Estimated by a model fitted to DFT

At the ML-estimated HSE06 level, a Mo atom occupying an Al site paired with Ta in place of one Al atom in α-Al2O3 shows an association energy for Mo_Al(+2) + Ta_Al(+2) → Mo_Al–Ta_Al(+4) of -1.55 eV.

At the surrogate HSE06 level, an interstitial Li atom and an interstitial O atom on neighbouring sites in monoclinic HfO2 shows a charge-neutral pair binding energy of 3.19 eV.

According to ML-predicted HSE06, the F interstitial as a nearest neighbour of the C_Ga substitutional defect in hexagonal GaN (remark: shallow levels aren't counted) has a +2/+1 transition level relative to the CBM (downward) of 2.74 eV.

According to surrogate HSE06, the 1NN complex of Ta substituting for Zr with K substituting for Zr in monoclinic ZrO2 in P21/c (remark: shallow levels aren't counted) has a +2/0 level relative to the VBM of 0.89 eV.

At the estimated HSE06 level, the nearest-neighbour configuration of the Nb-on-Ga substitution and an interstitial Ni atom in monoclinic Ga2O3 shows an association energy for Nb_Ga(+1) + Ni_i(0) → Nb_Ga–Ni_i(+1) of 0.24 eV.

At the ML-predicted r2SCAN level, Si-site Ti with an adjacent Si vacancy, q = -2 in SiC in F-43m (3C) shows a migration barrier of 4.05 eV.

According to ML-estimated HSE06, Ge on the Si site paired with Pt in place of one Si atom in silicon has a binding energy in the neutral charge state of 0.1 eV.

According to ML-predicted HSE06, the F_i-Mn_i pair in rutile TiO2 in P42/mnm (remark: shallow levels aren't counted) has a CBM-referenced depth of ε(+4/+3) of 2.9 eV.

At the estimated HSE06 level, the Y-on-Si substitution and the Na interstitial on neighbouring sites in α-quartz SiO2 shows a binding energy of the pair in charge state +2 of 0.02 eV.

According to estimated HSE06, Na at a Zn site paired with substitutional Na on the Zn sublattice in wurtzite ZnO has a fixed-charge binding energy for Na_Zn(-1) + Na_Zn(-1) → Na_Zn–Na_Zn(-2) of -0.56 eV.

At the surrogate r2SCAN level, interstitially diffusing Re in charge state +3 in zinc-blende InP shows an energy barrier for diffusion (excluding formation) of 1.45 eV.

At the surrogate HSE06 level, interstitial F next to interstitial K in diamond-cubic Ge shows a binding energy (positive if they attract) (Fermi level at the conduction band's bottom) of 0.58 eV.

At the ML-HSE06 level, a Mn_i interstitial beside magnesium in place of one aluminum atom in wurtzite AlN shows a pair binding energy for a Fermi level at mid-gap of 0.93 eV.

At the ML-predicted HSE06 level, C on La's site next to S on O's site in hexagonal La2O3 (remark: shallow levels aren't counted) shows a location of ε(-3/-4) above the valence band edge of 4.44 eV.